Pt(111) on MgO(001) (rock salt structure) by ML-r2SCAN+rVV10 with HSE06 band edges => ΦBn 4.4 eV
Dy3Sc2Ga3O12 garnet by ML-r2SCAN meta-GGA => valence-band hole effective mass 4 m0
trigonal La2ScTaO7 (space group P-31m), at 300 K by ML-r2SCAN meta-GGA => lattice thermal conductivity κ_pure of isotopically pure material 3.1 W/(m K)
Fe(110)/monolayer SnO by ML-r2SCAN+rVV10 with HSE06 band edges (remark: this method failed a lab check) => ΦBn 1.7 eV
Si7Cr7O30 (space group R-3) by ML-r2SCAN+U (remark: without LO-TO splitting) => ω_max(Γ) 1117 cm^-1
NiAl(110) on KTaO3(110) (cubic perovskite structure) by ML-r2SCAN+rVV10 (remark: this method failed a lab check) => work of separation (WoS) 0.9 J m⁻²
orthorhombic BaCO3 (barium carbonate) (space group Pnma), point defect Cl_O by ML-HSE06 hybrid DFT (remark: further charges may be stable) => trap level Et − Ev (+1/0) 3.3 eV
Ag3Ti deposited on amorphous Al2O3 by ML-r2SCAN meta-GGA (remark: a learned potential made the glass; this method failed a lab check) => gate electrode EWF 4.0 eV
Te18.2Ge7.5W5.7O68.6 glass by ML-r2SCAN meta-GGA (remark: a learned potential made the glass) => static relative permittivity εr 17
rhombohedral Ag2AlSbTe4 (space group R3m) by ML-HSE06 hybrid DFT => estimated electronic band gap 0.7 eV
triclinic C18H18N2O6 (space group P-1) by ML-r2SCAN+rVV10 => estimated electronic band gap 2.5 eV
monoclinic YTaO4 (yttrium orthotantalate) (space group P2/c), point defect As_O by ML-r2SCAN with HSE06 band edges (remark: further charges may be stable) => trap level Et − Ev (0/-1) 3.2 eV
Mg17Hf14.2B9.3O59.4 glass by ML-r2SCAN+rVV10 (remark: a learned potential made the glass) => Young's modulus of elasticity 124 GPa
orthorhombic RaCeAgTe2Se (space group Cmcm) by ML-HSE06 hybrid DFT => estimated electronic band gap 1.9 eV
rhombohedral ZrNbC2 (space group R-3m), neutral point defect V_Nb, Nb-rich by ML-r2SCAN meta-GGA => formation enthalpy 5.8 eV
AlSiO3 (space group Pnma) by ML-r2SCAN+U => valence-band hole effective mass 1.5 m0